Neither calculated nor measured, every value below is a machine-learned model's estimate of what the named method would find. Some random noise has been added.

This section concerns an extra Zr atom between lattice sites in the first coordination shell of vanadium at an interstitial site in Ge (Fd-3m), whose binding energy (cost of moving the two defects far apart, all species neutral) in ML-estimated HSE06 is 1.94 eV.
With the ML-estimated r2SCAN functional, the segregation energy (dopant energy at the best interface site minus that inside the semiconductor) for the MgIn (relaxed from COD 1538230)/Si(001) heterointerface hosting the N interstitial (remark: an idealized interface) works out to about -3.1 eV.
The ML-estimated r2SCAN+rVV10 number for the relaxed work of separation of Si2N2O(010) (sinoite structure) covered first with C at 11.6 atoms per nm² and then with In(101) (remark: this method failed its lab check) is 1.40 J/m2.
In the ML-estimated r2SCAN description of Al (fcc) on Ge(001) with substitutional C at the interface (remark: an idealized interface), the solute segregation energy (energy with the dopant at its preferred interface site less that with it in the semiconductor) is -1.3 eV.
Evaluating the attachment energy (one extra neutral interstitial joining a neutral cluster, positive if bound) for Mo at an interstitial site trapped by a cluster of one Mg substituted next to a vacancy in Si (Fd-3m) with ML-estimated HSE06 gives 2.5 eV.
Question: For Mn on the Si sublattice next to an extra Zn atom between lattice sites in silicon, what is the pairing energy (isolated neutral defects minus neutral pair, positive if bound) in ML-estimated HSE06? Answer: 2.2 eV.
With the ML-estimated HSE06 functional, the pair binding energy (energy of the isolated neutral defects minus that of the neutral pair) for the first-neighbour pair formed by substitutional Bi on the O site and a single Ni interstitial in bixbyite Sc2O3 works out to 3.6 eV.
